Q: What does ML-r²SCAN give for the tetragonal BaGeP$_{2}$(1 0 2) surface (I-42d, No. 122)?
A: The surface energy is 0.58 J/m2.

Q: What does ML-r2SCAN+rVV10 give for the trigonal Ba$_{2}$PtZr$_{2}$BiAs$_{2}$(10-10) surface (P3m1, No. 156)?
A: The surface energy is 0.91 J/m2.